Compound, Space group, Functional, Largest shear piezoelectric strain coefficient [pC/N]
hexagonal BaGaSbO, "P63mc, hexagonal", ML-r2SCAN, 11
NaH2AsO4, Pna21, ML-r2SCAN, 11
trigonal CaBi3Ge3Sb5O24, "P3, trigonal", ML-r2SCAN, 6
tetragonal PtB2O4, "I-42d, tetragonal", ML-r2SCAN and HSE06, 0.8
orthorhombic MgSb4O7, "Pmn21, orthorhombic", ML-r2SCAN, 24
monoclinic Cs4Re2O9, "P21, monoclinic", ML-r2SCAN, 14
monoclinic Ca4In7RhO16, "Pm, monoclinic", ML-r2SCAN, 6
orthorhombic Ba2ScGaSe5, "Cmc21, orthorhombic", ML-r2SCAN+rVV10 and r2SCAN, 8
LuGeAsSe6, P1, ML-r2SCAN, 19
hexagonal Bi3WO6(BO3), "P63, hexagonal", ML-r2SCAN, 28
tetragonal ScSiTaO6, "P42nm, tetragonal", ML-r2SCAN, 6
hexagonal Eu7Br2F12, "P-6, hexagonal", ML-r2SCAN and HSE06, 7
triclinic BaCu2SiSeS3, "P1, triclinic", ML-r2SCAN, 31
BeAl2SiAs4, Pc, ML-r2SCAN, 1.7
orthorhombic SrAg2SnS4, "I222, orthorhombic", ML-r2SCAN, 8
tetragonal AgCNH2Si2, "I-42d, tetragonal", ML-r2SCAN, 2.0
cubic Ba4Al6O12S, "I-43m, cubic", ML-r2SCAN, 9
hexagonal Na3Sr3InP4, "P63mc, hexagonal", ML-r2SCAN+rVV10 and r2SCAN, 11
CaGa2As2O7, R32, ML-r2SCAN, 2.8
monoclinic BaGaBO4, "C2, monoclinic", ML-r2SCAN, 14
orthorhombic Y3RuO7, "Amm2, orthorhombic", ML-r2SCAN and HSE06, 35
monoclinic TlZn4Ge4As6P7, "C2, monoclinic", ML-r2SCAN, 4
Zn2CdHgS4, P63mc, ML-r2SCAN+rVV10 and r2SCAN, 13
monoclinic Rb3Cu8TcAs4O5, "Pc, monoclinic", ML-r2SCAN+rVV10 and r2SCAN, 11
rhombohedral Bi2Te2S, "R3m, rhombohedral", ML-r2SCAN+rVV10 and r2SCAN, 42
tetragonal Y3ZnAlS7, "P41, tetragonal", ML-r2SCAN and HSE06, 12
CuInSiSe4, I-4, ML-r2SCAN+rVV10 and r2SCAN, 9
Cu2ZnGeO2S2, Fmm2, ML-r2SCAN, 8
tetragonal ZnHg2CdS4, "I-42m, tetragonal", ML-r2SCAN+rVV10 and r2SCAN, 23
CdCu2SiFeS3, P1, ML-r2SCAN, 9
tetragonal barium tellurite, "P41, tetragonal", ML-r2SCAN, 15